Machine-learning estimates, not calculations

* α-Al2O3, Cu interstitial as a nearest neighbour of the Al vacancy: ML-HSE06 (remark: shallow levels aren't counted) energy of the 0/-1 transition above the valence band top 1.96 eV
* InGaZnO4 (space group P2/m), As on Zn's site next to Sr on In's site, an ordered alloy: surrogate HSE06 (remark: shallow levels aren't counted) ε(+2/+1) referenced to the valence band edge 1.99 eV
* HfZrO4 (space group Pc), nearest-neighbor pair of a zirconium vacancy and lithium at a hafnium site, an ordered alloy: estimated HSE06 (remark: shallow levels aren't counted) ε(0/-1) above the valence band maximum 1.14 eV
* zinc-blende GaAs, Co atom at an interstitial site paired with a Cu atom at an interstitial site: surrogate HSE06 charge-neutral pair binding energy 0.69 eV
* α-quartz SiO2, nearest-neighbour pair of Zr occupying one Si site and K on the Si sublattice: estimated HSE06 binding energy at E_F = the conduction band's bottom -0.08 eV
* monoclinic HfO2, Ag_Hf-Zr_Hf pair: ML-predicted HSE06 binding energy (positive if they attract) (Fermi level at the conduction band's bottom) -0.01 eV
* monoclinic ZrO2, Ti_Zr substitution beside an In_Zr substitution: ML-HSE06 (remark: shallow levels aren't counted) -1/-2 thermodynamic level (from VBM) 3.98 eV
* beta-Ga2O3 (space group C2/m), nearest-neighbour pair of the Fe_i defect and F at an interstitial site: ML-predicted HSE06 association energy for F_i(-1) + Fe_i(0) → F_i–Fe_i(-1) 0.37 eV
* silicon, O atom at an interstitial site beside interstitial Ni: ML-estimated HSE06 binding energy, neutral complex from neutral partners 0.36 eV
* wurtzite AlN, 1NN complex of a single C interstitial with interstitial H: surrogate HSE06 binding energy of the +3 complex -0.37 eV
* 3C-SiC, nearest-neighbour configuration of the B-on-C substitution and the O interstitial: estimated HSE06 (remark: shallow levels aren't counted) CBM-referenced depth of ε(+2/+1) 2.03 eV
* zircon, ZrSiO4, vacancy of Si next to a vacancy of Si: estimated HSE06 binding energy (positive if they attract) (v_Si(-1) + v_Si(-1) → v_Si–v_Si(-2)) 0.88 eV
* rhombohedral LaAlO3, interstitial Sn atoms carrying total charge +4: ML-estimated r2SCAN migration barrier 2.21 eV
* beta-Si3N4 (space group P63/m), Al_Si-Ta_Si complex: surrogate HSE06 (remark: shallow levels aren't counted) energy of the +1/0 transition above the valence band top 0.06 eV
* zinc-blende InP, complex of Fe replacing an In atom and Ta replacing an In atom: ML-predicted HSE06 binding energy (positive if they attract) (between neutral defects) 0.92 eV
* bulk 2H-MoS2, complex of Si replacing a Mo atom and interstitial O: ML-predicted HSE06 binding energy for all-neutral constituents 0.58 eV
* α-SnO (space group P4/nmm), nearest-neighbor pair of Zr substituting for Sn and a F_O substitution: ML-estimated HSE06 pair binding energy for a Fermi level at mid-gap 0.01 eV
* AlAs, Ru(i) in charge state +2, zinc-blende: surrogate r2SCAN rate-limiting migration barrier 1.58 eV
* Y2O3, Cd_Y-V_Y pair in charge state -3, bixbyite: ML-predicted r2SCAN kinetic barrier to long-range diffusion 2.31 eV
* zinc-blende SiGe (space group F-43m), aluminum in place of one silicon atom next to tin at a germanium site, an ordered alloy: surrogate HSE06 binding energy (positive if they attract) (between neutral defects) -0.05 eV
* rock-salt TiC, substitutional Ge on the Ti sublattice diffusing with a Ti vacancy: estimated r2SCAN hopping barrier for long-range diffusion 4.38 eV
* C (space group Fd-3m), Cl on C's site next to interstitial O: estimated HSE06 binding energy, neutral complex from neutral partners 4.62 eV
* quartz-type GeO2, Mg on Ge's site next to Nb on Ge's site: ML-predicted HSE06 (remark: shallow levels aren't counted) transition level above valence band (0/-1) 2.32 eV
* diamond-cubic Ge (space group Fd-3m), O_Ge-Sn_Ge complex: estimated HSE06 (remark: shallow levels aren't counted) transition level above valence band (0/-1) 0.69 eV